Surrogate-model predictions

With ML-r²SCAN, we obtain for Pdᵢ migration in monoclinic hafnium dioxide (HfO₂) [P2₁/c] (monoclinic, charge state +2) a migration barrier of 3.72 eV.
With ML-predicted HSE06, we obtain for P on the Zn site complexed with an O vacancy in zinc monoxide (ZnO) (remark: shallow levels aren't counted) a transition level above valence band (+5/+3) of 0.61 eV.
With ML-estimated HSE06, we obtain for Ta on the Zn site complexed with an interstitial Na atom in zinc telluride (ZnTe) (remark: shallow levels aren't counted) a transition level above valence band (+2/+1) of 1.32 eV.
With ML-predicted r²SCAN, we obtain for Moᵢ migration in aluminium nitride (AlN) (charge state +3) a migration barrier of 2.15 eV.
Calculations on Fe on the In site complexed with Mg on the Ga site in monoclinic indium gallium zinc oxide (InGaZnO₄) [P2/m] (ordered alloy structure) with ML-estimated HSE06 yield a binding energy (positive if they attract) (Fermi level at mid-gap) of 0.03 eV.
With ML-HSE06, we obtain for S on the Si site complexed with an interstitial Cr atom in 4H-carborundum [P6₃mc] a binding energy (positive if they attract) (S_Si(0) + Cr_i(0) → S_Si–Cr_i(0)) of 1.64 eV.
With ML-predicted HSE06, we obtain for P on the O site complexed with an interstitial Mn atom in magnesium monoxide (MgO) (remark: shallow levels aren't counted) a transition level above valence band (+4/+3) of 0.94 eV.
With ML-HSE06, we obtain for Ca on the Y site complexed with Sn on the Y site in cubic yttrium(III) oxide a binding energy (positive if they attract) (between neutral defects) of 4.26 eV.
With surrogate HSE06, we obtain for Al on the Ga site complexed with an interstitial Cr atom in gallium monoarsenide (GaAs) a binding energy (positive if they attract) (Al_Ga(0) + Cr_i(0) → Al_Ga–Cr_i(0)) of 0.12 eV.
Calculations on Se on the O site complexed with Y on the Ce site in ceria (cerium(IV) oxide) [Fm3̄m] with estimated HSE06 (remark: shallow levels aren't counted) yield a transition level below conduction band (+1/-1) of 1.91 eV.
Calculations on Al on In's site next to Ba on In's site in CuAu-I ordered InGaAs2 [P-4m2] (an ordered alloy) with ML-estimated HSE06 yield a binding energy (positive if they attract) (Fermi level at the valence band's top) of 0.25 eV.
With estimated r²SCAN, we obtain for vacancy-mediated P diffusion on the Nb sublattice in columbium (Nb) a migration barrier of 1.08 eV.
Calculations on Brᵢ migration in germanium (Ge) (charge state -1) with ML-estimated r²SCAN yield a migration barrier of 1.17 eV.
Calculations on an interstitial Mn atom complexed with a N self-interstitial in beta-trisilicon tetranitride with ML-HSE06 (remark: shallow levels aren't counted) yield a transition level above valence band (0/-1) of 3.75 eV.
With estimated HSE06, we obtain for Ga on the Se site complexed with Re on the W site in 2H-tungsten(IV) selenide [P6₃/mmc] a binding energy (positive if they attract) (Ga_Se(-1) + Re_W(+1) → Ga_Se–Re_W(0)) of 0.89 eV.
Calculations on La on the Hf site complexed with Mn on the Hf site in monoclinic hafnium zirconate (HfZrO₄) [Pc] (ordered alloy structure) with surrogate HSE06 yield a binding energy (positive if they attract) (between neutral defects) of 0.67 eV.
Calculations on Mn on the Si site complexed with P on the Si site in sinoite (disilicon dinitride oxide) with estimated HSE06 yield a binding energy (positive if they attract) (Mn_Si(+1) + P_Si(+1) → Mn_Si–P_Si(+2)) of -0.48 eV.
With ML-estimated HSE06, we obtain for Zn on the Ti site complexed with a Ti vacancy in rutile titanium(IV) oxide [P4₂/mnm] a binding energy (positive if they attract) (Zn_Ti(-2) + v_Ti(-4) → Zn_Ti–v_Ti(-6)) of -0.42 eV.
With surrogate HSE06, we obtain for Si on O's site next to interstitial Fe in monoclinic ZrO2 [P21/c] a binding energy (positive if they attract) (Si_O(-2) + Fe_i(0) → Si_O–Fe_i(-2)) of 0.73 eV.
With estimated HSE06, we obtain for N on a lattice site complexed with Ti on a lattice site in elemental silicon (Si) a binding energy (positive if they attract) (between neutral defects) of 0.94 eV.
With ML-HSE06, we obtain for Ga on Al's site next to La on Al's site in α-Al2O3 [R-3c] a binding energy (positive if they attract) (between neutral defects) of 0.1 eV.
Calculations on Mo on the Sr site complexed with S on the O site in tetragonal strontium titanium oxide with surrogate HSE06 yield a binding energy (positive if they attract) (Mo_Sr(+2) + S_O(+2) → Mo_Sr–S_O(+4)) of 0.54 eV.
With estimated r²SCAN, we obtain for vacancy-mediated Zn diffusion on the Mo sublattice in molybdenum (Mo) a migration barrier of 1.49 eV.
With estimated HSE06, we obtain for Mg on Sc's site next to Se on O's site in cubic Sc2O3 [Ia-3] a binding energy (positive if they attract) (Fermi level at mid-gap) of 0.48 eV.
With ML-HSE06, we obtain for Mn on the In site complexed with Ta on the In site in cubic indium sesquioxide a binding energy (positive if they attract) (Fermi level at mid-gap) of 0.07 eV.
With ML-estimated HSE06, we obtain for F on the O site complexed with Te on the O site in wurtzite beryllium monoxide a binding energy (positive if they attract) (Fermi level at the valence band's top) of -1.17 eV.
With ML-HSE06, we obtain for Li on B's site next to interstitial Fe in BN [F-43m] (remark: shallow levels aren't counted) a transition level above valence band (+1/0) of 1.14 eV.
Calculations on Be on the Ga site complexed with an interstitial O atom in gallium mononitride (GaN) with surrogate HSE06 yield a binding energy (positive if they attract) (Be_Ga(0) + O_i(0) → Be_Ga–O_i(0)) of 1.43 eV.
With estimated HSE06, we obtain for As on C's site next to interstitial Cl in C [Fd-3m] a binding energy (positive if they attract) (between neutral defects) of 2.28 eV.
Calculations on Wᵢ migration in zinc monoselenide (ZnSe) (charge state +3) with ML-predicted r²SCAN yield a migration barrier of 1.41 eV.
With ML-estimated HSE06, we obtain for Mn on the Si site complexed with S on the O site in hafnon (hafnium(IV) silicate) (remark: shallow levels aren't counted) a transition level below conduction band (+1/0) of 4.89 eV.
With ML-HSE06, we obtain for an interstitial Cl atom complexed with an interstitial Cu atom in quartz-type germanium oxide a binding energy (positive if they attract) (Cl_i(+1) + Cu_i(+2) → Cl_i–Cu_i(+3)) of -1.12 eV.